Crystal & Method & Remark & Schottky barrier height for electrons [eV] \\
\hline
P6/mmm YB2(10-10) on I-42d MgSiAs2(101) & ML-r²SCAN+rVV10 with HSE06 band edges & this method failed a lab check & 0.8 \\
P$\bar{3}$m1 TiTe$_2$(0001)/F$\bar{4}$3m AlSb(110) & ML-r²SCAN+rVV10 with HSE06 band edges & this method failed a lab check & 1.1 \\
Fm-3m Al(110) on Cm ScAl3N4(010) [wurtzite (11-20)] & ML-r²SCAN+rVV10 with HSE06 band edges & this method failed a lab check & 1.9 \\
P4/mmm MnGa(101)/Fm$\bar{3}$m LiCl(100) & ML-r²SCAN+rVV10 with HSE06 band edges & this method failed a lab check & 3.8 \\